Predictions of a model fitted to DFT for real and hypothetical materials (not first-principles results):

[ML-r2SCAN+D3] a-Ga–As–Sb–S (17 at.% Ga, 21 at.% As, 24 at.% Sb and 38 at.% S) (remark: a learned potential made the glass): predicted band gap excluding tail states = 1.40 eV
[ML-r2SCAN, quasi-harmonic to first order] Ta3C2S (R3m): αV/3 at room temperature (r2SCAN) = 6.3 ×10⁻⁶ K⁻¹